Surrogate-model predictions

| compound | functional | remark | ideal work of separation [J/m2] |
|---|---|---|---|
| Ca(001)/Sr2TiO4(001) | estimated r2SCAN+rVV10 | this method failed a lab check: a work of adhesion's change between two substrates | 0.76 |
| TiAl(110)/Ni(110) junction | estimated r2SCAN+rVV10 | - | 4.41 |